Learned estimates of DFT results for possibly hypothetical materials (not calculations)

ML-r²SCAN+rVV10 run on Zr0.56Si0.35Ca0.09OxNy glass (N/(N+O) = 0.2) (remark: a learned potential made the glass) finished: modulus of elasticity = 118 GPa
ML-r²SCAN+rVV10 run on amorphous Co92Nb8 oxide (remark: a learned potential made the glass) finished: modulus of elasticity = 108 GPa
ML-r²SCAN+rVV10 run on P0.63Si0.3Ga0.07O2.28 glass (remark: a learned potential made the glass) finished: modulus of elasticity = 55 GPa
ML-r²SCAN+rVV10 run on Al0.6Si0.32B0.08OxNy glass (N/(N+O) = 0.39) (remark: a learned potential made the glass) finished: modulus of elasticity = 167 GPa
ML-r²SCAN+rVV10 run on Ag12Al9Te79 glass (remark: a learned potential made the glass) finished: modulus of elasticity = 26 GPa
ML-r²SCAN+rVV10 run on amorphous Al70Ag16P14 oxide (remark: a learned potential made the glass) finished: modulus of elasticity = 114 GPa
ML-r²SCAN+rVV10 run on Pb0.81Nb0.19O1.285 glass (remark: a learned potential made the glass) finished: modulus of elasticity = 32 GPa
ML-r²SCAN+rVV10 run on amorphous Si64P23Na13 oxide (remark: a learned potential made the glass) finished: modulus of elasticity = 54 GPa